compound & space group & case & functional & ionization energy [eV] \\
\hline
Li3CuF6 & R-3 & (0001) surface, from the bulk band edges & ML-r²SCAN & 8.9 \\
C13H13NO4 & C2 & (102) surface, from the bulk band edges & ML-HSE06 & 6.2 \\
(100)-oriented AgPdAuCl$_{6}$ surface & P4$_{2}$nm & from the bulk band edges & ML-HSE06 & 7.4 \\
(10$\bar{1}$)-oriented Ca$_{2}$ZnBiP surface & P2$_{1}$/m & from the bulk band edges & ML-HSE06 & 3.6 \\
(201)-oriented Fr$_{3}$PtH$_{5}$ surface & P4/mbm & from the bulk band edges & ML-HSE06 & 4.0 \\
InZrTaN4 & C2/m & (20-1) surface, from the bulk band edges & ML-HSE06 & 5.5 \\
(001)-oriented ordered AlIn$_{0.5}$Ga$_{0.5}$O$_{3}$ surface & Cm & from the bulk band edges & ML-HSE06 & 8.7 \\
(100)-oriented ordered AgAlSe$_{0.125}$S$_{1.875}$ surface & C2 & from the bulk band edges & ML-r²SCAN & 6.4 \\
MgSnF$_{6}$ (magnesium hexafluorostannate) & R$\bar{3}$ & (01$\bar{1}$2) face, from the bulk band edges & ML-r²SCAN & 11.3 \\
TlYTe2 & R-3m & (0001) surface, from the bulk band edges & ML-HSE06 & 3.4 \\
MgTe2 & Pnnm & (010) surface, from the bulk band edges & ML-r²SCAN & 5.2 \\
(10$\bar{1}$)-oriented BaNb$_{4}$O$_{9}$ surface & P2/c & from the bulk band edges & ML-r²SCAN+U & 4.3 \\